Learned estimates of DFT results for known or invented materials (not first-principles results)

| Crystal | Symmetry | Method | Reflectance (450 nm) [%] |
|---|---|---|---|
| Hf4GaSiN | Cmcm | ML-r2SCAN | 48 |
| CsVCu4SnHg8 | I-4m2 | ML-r2SCAN | 59 |
| Ti4TaAl5 | P4/mmm | ML-r2SCAN | 47 |
| Ag3Zn6In2 | C2/m | ML-r2SCAN | 82 |
| TbY2Au2As4 | C2/m | ML-r2SCAN | 43 |
| Zr7As2B2 | Imm2 | ML-r2SCAN | 44 |
| Sr3In2Ni3Bi | C2/m | ML-r2SCAN | 46 |
| YNb2Sb2 | P4/nmm | ML-r2SCAN | 47 |
| Sc2MnCoSb6 | P-1 | ML-r2SCAN | 53 |
| VRh3Sn2 | Cmmm | ML-r2SCAN | 52 |
| VGd2Sc5 | I4/mmm | ML-r2SCAN | 47 |
| Se2Al5 | C2/c | ML-r2SCAN | 61 |